Provenance: each value below was estimated by a machine-learned model emulating the named method, and none was calculated or measured. Some random noise has been added.

For interstitial Ta and Be substituting for Si in adjacent positions in the SiGe, ordered as zinc blende (the real alloy is random) lattice, the neutral-state binding energy expected from ML-HSE06 is 2.27 eV.
In the ML-HSE06 description of substitutional Na on the Ge site in the first coordination shell of Au occupying one Ge site in Ge, the binding energy (drop in energy from two distant neutral defects to one neutral pair) is 1.80 eV.
ML-HSE06 | silicon containing interstitial Zn and Cl at a site normally held by Si as nearest neighbours | binding energy (energy released when two neutral defects form a neutral pair) | 2.82 eV
When the first-neighbour pair formed by one Cl atom in place of a host Ge atom and a single Ti interstitial in Ge is treated with ML-HSE06, the pair dissociation energy (energy needed to split the neutral pair into isolated neutral defects) is 2.44 eV.
The short answer is that the ML-HSE06 sequential binding energy (energy with which the preformed neutral cluster holds one further neutral interstitial) for one Co atom in an interstitial position held at a complex of one vacancy and four Zn on adjoining lattice sites in Ge (Fd-3m) is 1.4 eV.
In this work, the complex binding energy (sum of the two neutral formation energies minus that of the neutral pair) for the nearest-neighbour configuration of a single Mg atom replacing Si and the Sc_i defect in SiGe, ordered as zinc blende (the real alloy is random) at the ML-HSE06 level is 2.1 eV.
The value we adopt for the ML-HSE06 complex binding energy (sum of the two neutral formation energies minus that of the neutral pair) of the Bi-on-Ge substitution adjacent to one Ru atom in an interstitial position in Ge (Fd-3m) is about 0.1 eV.
The ML-HSE06 prediction for the incremental interstitial binding energy of the Ga4V complex in Si after capturing Na at an interstitial site (remark: all defects neutral) is 2.28 eV.
At the ML-HSE06 level, the pair binding energy for the nearest-neighbour configuration of the Pt_Si substitutional defect and a vacancy on the Si sublattice in SiGe, ordered as zinc blende (the real alloy is random) (remark: all defects neutral) is about 2.0 eV.
In the case of N at an interstitial site attached to a vacancy with two Al on neighbouring lattice sites in germanium, the trap binding energy (last interstitial only, all species neutral, positive if trapped) from ML-HSE06 is about 4.53 eV.
The ML-HSE06 data give the pair binding energy (energy of the isolated neutral defects minus that of the neutral pair) for Ba on the Si sublattice immediately neighbouring one Hf atom in an interstitial position in silicon as 2.9 eV.
Entry for a defect pair in Si with one Ag atom in an interstitial position next to Se occupying one Si site: ML-HSE06 pairing energy (isolated neutral defects minus neutral pair, positive if bound) = about 0.6 eV.
